ML-r2SCAN+rVV10 with HSE06 band edges predicts that orthorhombic OsAs2(010) grown on orthorhombic Si2N2O(110) has a VBO (OsAs2 relative to Si2N2O) of 1.4 eV.
ML-r2SCAN+rVV10 with HSE06 band edges predicts that orthorhombic GeSe(100) grown on orthorhombic CaH2(001), fit 2 has a VBO (GeSe relative to CaH2) of 1.6 eV.
ML-r2SCAN+rVV10 with HSE06 band edges gives X1-La2SiO5(100) grown on trigonal BaMg2Bi2(0001), fit 2 a VBO (La2SiO5 relative to BaMg2Bi2) of -4.3 eV.
ML-r2SCAN+rVV10 with HSE06 band edges predicts that hexagonal ZnS(10-10) [4H polytype] grown on monoclinic ZrO2(11-1) has a VBO (ZnS relative to ZrO2) of 1.7 eV.
ML-r2SCAN+rVV10 with HSE06 band edges predicts that tetragonal BiOF(001) grown on enargite Cu3AsS4(010) has a VBO (BiOF relative to Cu3AsS4) of -2.3 eV.
ML-r2SCAN+rVV10 with HSE06 band edges gives cubic Mg2Sn(110) grown on orthorhombic GeSe(001) a VBO (Mg2Sn relative to GeSe) of 0.7 eV.
ML-r2SCAN+rVV10 with HSE06 band edges gives skutterudite IrAs3(110) grown on orthorhombic BaTiO3(010) a VBO (IrAs3 relative to BaTiO3) of 3.6 eV.
ML-r2SCAN+rVV10 with HSE06 band edges predicts that orthorhombic BaTiO3(100) grown on tetragonal LaOBr(001) has a VBO (BaTiO3 relative to LaOBr) of 1.4 eV.